Values estimated by a neural network for known or invented materials (not simulated directly).

Task: estimate the ML-r2SCAN meta-GGA result for Y$_{2}$Au$_{6}$Ge (space group P$\bar{3}$m1, No. 164).
Answer: B$_{0}$ 114 GPa

Task: estimate the ML-HSE06 + spin-orbit coupling result for the InAs/In$_{0.375}$Al$_{0.4375}$Ga$_{0.1875}$As$_{0.4375}$Sb$_{0.5625}$ interface, coherently strained to (001)-oriented InP (remark: this method failed a lab check).
Answer: conduction band discontinuity ΔE$_{c}$ (positive if higher in In$_{0.375}$Al$_{0.4375}$Ga$_{0.1875}$As$_{0.4375}$Sb$_{0.5625}$) 0.97 eV